{"compound": "a-Si26As12Te25Se37 (at.%)", "method": "ML-r²SCAN+D3", "remark": "a learned potential made the glass", "estimated band gap excluding tail states [eV]": 1.70}
{"compound": "Cs4ZnBeGe2Te8", "space_group": "P42/nnm", "method": "ML-r²SCAN+rVV10", "average LTC at room temperature excluding isotope scattering, from r2SCAN Boltzmann transport calculations [W/m·K]": 0.67}
{"compound": "F-43m LiZnN(110)/Pnma SrCO3(101)", "method": "ML-r²SCAN+rVV10", "remark": "this method failed a lab check", "work per unit area to separate the interface into two free surfaces [J/m2]": 0.91}
{"compound": "LuPd", "space_group": "Pm-3m", "system": "(111) surface", "method": "ML-r²SCAN+rVV10", "work function φ [eV]": 3.38}